Surrogate-model predictions

ZrO2 (P42/nmc), Zn substituting Zr and migrating via a Zr vacancy in the -6 charge state, tetragonal
functional: ML-predicted HSE06
diffusion barrier: 2.58 eV